Machine-learning estimates, not calculations

[ML-r2SCAN+rVV10] Nb5N6(10-10) (P6_3/mcm) on a Hf3Ge2(100) (P4/mbm) substrate: work of separation = 4.29 J m⁻²
[ML-r2SCAN+rVV10] Cu2SnS3(010) (Cc) on a Cu2SiSe3(010) (Cc) substrate: work of separation = 1.25 J m⁻²